These calculated values have been blurred a little, so none is exact

formula  space group  case  functional  remark  result
polar orthorhombic HfO₂  Pca2₁  Al hopping between interstitial positions, triply positive  approximate hybrid DFT (HSE06)  1 of the search's elastic bands or relaxations gave no result, which could hide a lower path  E_mig along [0 0 1] 2.45 eV
monoclinic ZrO₂  P2₁/c  La-C pair (LaZr–CO)  approximate hybrid DFT (HSE06)  -  Eb (energy cost of separating the pair) for C_O• + La_Zr′ → (C_O–La_Zr)× 1.07 eV
4H-SiC  -  Sc-F pair (ScSi–FC)  approximate hybrid DFT (HSE06)  -  ε(0/-) − Ev 3 eV
α-Al2O3  R-3c  C on Al's site next to a vacancy of O  approximate hybrid DFT (HSE06)  C_Al–v_O(+3) may not be converged; C_Al–v_O can rearrange into a lower defect  Eb (energy cost of separating the pair) for C_Al• + V_O•• → (C_Al–V_O)••• 0.66 eV